At the ML-r2SCAN+rVV10 level, K$_3$P(0001) covered by SrRuO$_3$(010) shows a shortest interatomic distance across the interface of 2.34 Å.